# Approximate values from a learned model for real and hypothetical materials (not first-principles results)

Rb2NaLi3As2 [Pm] by ML-r²SCAN+rVV10 -> me* 0.20 m₀
Fe3Ge8W [#123], (001) facet by ML-r2SCAN -> work function Φ 4.6 eV